## monoclinic Rb₂SrUTe₄ (No. 6)
ML-r2SCAN+rVV10 shifted to the HSE06 gap results
onset of direct absorption at 10 per μm: 2.7 eV

## trigonal Nd₃ReO₈ (No. 156)
ML-r2SCAN shifted to the HSE06 gap results
onset of direct absorption at 10 per μm: 3.7 eV

## Na2InUCl8 (P-1)
ML-r2SCAN+rVV10 shifted to the HSE06 gap results
onset of direct absorption at 10 per μm: 2.2 eV

## triclinic In₂₈Ga₃AlO₄₈ (No. 2)
ML-r2SCAN shifted to the HSE06 gap results
onset of direct absorption at 10 per μm: 4.2 eV

## tetragonal K₄Zr₃F₁₂ (No. 141)
ML-r2SCAN+U shifted to the HSE06 gap results
onset of direct absorption at 10 per μm: 1.9 eV

## monoclinic InLa₃Se₆ (No. 12)
ML-r2SCAN shifted to the HSE06 gap results
onset of direct absorption at 10 per μm: 2.7 eV

## monoclinic KYCl₄ (No. 10)
ML-r2SCAN+rVV10 shifted to the HSE06 gap results
onset of direct absorption at 10 per μm: 6.4 eV

## monoclinic PrTh₂O₇ (No. 11)
ML-r2SCAN+U shifted to the HSE06 gap results
onset of direct absorption at 10 per μm: 3.1 eV

## C8H14Cl2W2O2 (P21/c)
ML-r2SCAN+rVV10 shifted to the HSE06 gap results
onset of direct absorption at 10 per μm: 3.1 eV

## monoclinic Pb₄O₂SeCl₂ (No. 12)
ML-r2SCAN+rVV10 shifted to the HSE06 gap results
onset of direct absorption at 10 per μm: 3.1 eV

## triclinic C₁₄H₂₄F₆O₁₂S₂Mg (No. 2)
ML-r2SCAN+rVV10 shifted to the HSE06 gap results
onset of direct absorption at 10 per μm: 6.0 eV

## triclinic O₂₂H₂₀N₆NiIn₄ (No. 2)
ML-r2SCAN+rVV10 shifted to the HSE06 gap results
onset of direct absorption at 10 per μm: 5.8 eV